HfZrRh2 (#6), (111) facet; ML-r²SCAN; specific surface energy: 1.83 J m-2
Pt3Sn(111)/ZrO2(001) (baddeleyite type); ML-r²SCAN+rVV10 with HSE06 band edges; barrier height ΦBn: 1.70 eV
bilayer Zn2In2S5; ML-r²SCAN+rVV10 (remark: this method failed a lab check); ideal work of separation: 0.521 J m-2
Li36Cd7S3O34 (#36); ML-r²SCAN; predicted VBM–CBM gap: 2.78 eV